Values estimated by a neural network (not calculations).

Li2Cu2O3 (Ama2), (010) surface | ML-RPBE | E<sub>ads</sub>(Cl) from RPBE: -0.4 eV
Cd1 Hg1 Mg4 S6 (P-4m2), (2 1 0) face | ML-RPBE | E<sub>ads</sub>(H) from RPBE: 0.8 eV
C2 Pa1 Y1 (R-3m), (01-18) face | ML-RPBE | OOH adsorption energy (RPBE): 2.4 eV
Co2 Sc13 (P-1), (1 0 0) face | ML-RPBE | OH adsorption energy (RPBE): -2.5 eV
Si2 Sm5 Tl1 (Cmmm), (2 0 1) face | ML-r²SCAN | E<sub>ads</sub> of OH (r2SCAN): -2.7 eV
Cr2CoIr (I4/mmm), (103) surface | ML-RPBE | E<sub>ads</sub>(H) from RPBE: -0.6 eV
Fe1 Nb5 Sb2 (I4/mcm), (3 2 1) face | an ML model of the study of adsorption in HSE06+D4 (starting from r2SCAN+rVV10's structures) | ΔE<sub>ads</sub>(CO) at the HSE06-D4 level: -3.0 eV
Na2 S6 Sr3 Th1 (C2/m), (1 0 1) face | ML-RPBE | E<sub>ads</sub>(H) from RPBE: 1.2 eV
O1 Ra1 (Fm-3m), (1 0 0) face | an ML model of the study of adsorption in HSE06 (starting from r2SCAN's structures) | E<sub>ads</sub>(H) from HSE06: 0.3 eV
Mg2Sn (Pnma), (121) surface | ML-RPBE | E<sub>ads</sub>(H) from RPBE: -0.1 eV
Co2 Fe1 Si1 (Fm-3m), (1 1 0) face | ML-RPBE | E<sub>ads</sub>(N) from RPBE: -0.3 eV
C3 Ta2 V1 (Immm), (0 1 0) face | ML-BEEF-vdW, on RPBE's structures | adsorption energy ΔE<sub>ads</sub> of CO calculated with the BEEF-vdW functional: -0.7 eV
Au1 Fe6 Ge6 (P6<sub>2</sub>22), (10-10) face | ML-RPBE | E<sub>ads</sub>(N) from RPBE: 0.1 eV
Ga3 K1 P4 Zn1 (P3m1), (11-20) face | ML-RPBE | E<sub>ads</sub>(H) from RPBE: 0.2 eV
Ge7 Mn3 P7 Sc7 (P1), (1 -2 0) face | an ML model of the study of adsorption in HSE06+D4 (starting from r2SCAN+rVV10's structures) | energy change on sulfur adsorption using the HSE06 hybrid functional with Grimme's D4 dispersion: -1.8 eV
LaCu8Al4 (I4/mmm), (114) surface | ML-RPBE | E<sub>ads</sub>(H) from RPBE: -0.4 eV
BaMnGa3 (Pm-3m), (100) surface | ML-r²SCAN | E<sub>ad</sub> of H using r²SCAN: -0.5 eV
Ca1 O4 S1 (Cmcm), (1 0 0) face | an ML model of the study of adsorption in HSE06 (starting from r2SCAN+rVV10's structures) | E<sub>ads</sub>(H) from HSE06: 2.1 eV
Al1 Ta3 (Cmcm), (1 1 0) face | ML-RPBE | OH adsorption energy (RPBE): -1.5 eV
Ce1 In4 Ni1 (Cmcm), (0 2 3) face | ML-RPBE | CO adsorption energy (RPBE): -1.4 eV
Ca1 Pt2 (Fd-3m), (1 0 0) face | an ML model of the study of adsorption in HSE06 (starting from r2SCAN's structures) | E<sub>ads</sub>(N) from HSE06: 0.5 eV
Ni1 Ta3 (P6<sub>3</sub>/mmc), (30-31) face | ML-r²SCAN | E<sub>ads</sub> of CO (r2SCAN): -3.0 eV
Zr6Nb2Co4Si11 (P42nm), (110) surface | ML-r²SCAN | E<sub>ad</sub> of H using r²SCAN: -1.0 eV
Cu4 Sn1 Y1 (F-43m), (1 1 0) face | an ML model of the study of adsorption in HSE06 (starting from r2SCAN's structures) | CO adsorption energy (HSE06): -1.2 eV